{"compound": "Hf2Mg2Ta7Nb9Pt3", "space_group": "P4mm", "method": "ML-DFT-r2SCAN", "interband ε2 (1.5 eV)": 32}
{"compound": "La2PdAl2", "space_group": "#12", "method": "ML-DFT-r2SCAN", "lowest plasmon [eV]": 12}
{"compound": "CaIr2AlCu", "space_group": "#129", "method": "ML-DFT-r2SCAN", "reflectance (450 nm) [%]": 56}
{"compound": "CoFeV(As2O7)2", "space_group": "#1", "method": "ML-r²SCAN+U", "vibrational free energy (200 K) [meV/atom]": 65}
{"compound": "RhZrIn2", "space_group": "#65", "method": "ML-DFT-r2SCAN", "elastic constant (C33) [GPa]": 177}
{"compound": "RaRhWO6", "space_group": "#149", "method": "ML-DFT-r2SCAN", "formation energy with spin-orbit coupling [eV/atom]": -2.1}
{"compound": "Ba3ScTe2O9", "space_group": "#164", "method": "ML-DFT-r2SCAN", "states at Fermi level with spin-orbit coupling [per eV per atom]": 0.12}
{"compound": "Zn3BeTe4", "space_group": "#215", "system": "at 300 K", "method": "ML-r²SCAN+rVV10", "tunnelling percent of conductivity": 1}